In (101)/Y2Si2O7 (110) stack / ML-r²SCAN+rVV10 with HSE06 band edges / electron injection barrier: 2.24 eV
Ir (001)/MgTiO3 (10−14) stack / ML-r²SCAN+rVV10 with HSE06 band edges / electron injection barrier: 1.66 eV